Values estimated by a neural network for possibly hypothetical materials (not first-principles results).

According to ML-DFT-HSE06, Ba8O3Rh (space group C2/m, no. 12) has a predicted E_g of 0.00 eV.
According to ML-DFT-r2SCAN, Ca3N10Ta6Zn3 (space group P-3, no. 147) has a predicted E_g of 0.00 eV.
At the ML-r²SCAN with HSE06 band edges level, Tl on Se's site in Rb5TlSe4 (space group P21/m) (remark: further charges may be stable) shows a (+/0) thermodynamic transition level above the valence band edge of 1.31 eV.
At the ML-r²SCAN+rVV10 level, a Ba3CeSe7(100) slab (space group Imm2, no. 44) shows an E_surf of 0.55 J/m^2.
According to ML-DFT-r2SCAN, amorphous Bi-Te-O (cation ratio Bi:Te = 92:8) (remark: a learned potential made the glass) has a static dielectric constant of 25.8.
At the ML-DFT-HSE06 level, GeK10MgS20Sc8 (space group P2/m, no. 10) shows a predicted E_g of 1.39 eV.
According to ML-DFT-r2SCAN, Na4(OCN)I3 (space group Pnma) has a predicted E_g of 4.49 eV.
At the ML-r²SCAN+rVV10 level, Na2PdF5 (space group C2/c) shows an effective hole mass of 5.1 mₑ.
According to ML-DFT-r2SCAN, Co3Mg2Nb2W5Zn2 (space group P-3m1, no. 164) has a plasma frequency ω_p of 2.51 eV.
According to an ML model of a dielectric-dependent hybrid + SOC, a β-(AlxGa1−x)2O3 (x = 0.375)/β-(AlxIn1−x)2O3 (x = 0.75) heterostructure, coherently strained to (001)-oriented β-Al0.75In0.5Ga0.75O3 (remark: this method failed a lab check) has a VBO (β-Al0.75Ga1.25O3 − β-Al1.5In0.5O3) of 0.29 eV.
At the ML-r²SCAN+rVV10 level, amorphous Te-As-Sb-Ge (18 at.% As, 8 at.% Sb and 5 at.% Ge, balance Te) (remark: a learned potential made the glass) shows a Young's modulus E of 19.8 GPa.
According to ML-r²SCAN+rVV10 with HSE06 band edges, P-3m1 Ta2C(01-11) on P-43m Cu3TaSe4(110) (remark: this method failed a lab check) has an electron barrier height of 0.97 eV.